Predictions of a model fitted to DFT for materials that may not exist:

When Co2MnSb (Pm-3m) is calculated with ML-r²SCAN, the bulk modulus is 179 GPa.